Output of a DFT surrogate for possibly hypothetical materials (not simulated directly).

formula & space group & method & hole mass [m_e] \\
\hline
orthorhombic antiperovskite Ca$_3$SiO & Pnma & ML-r2SCAN+rVV10 & 0.210 \\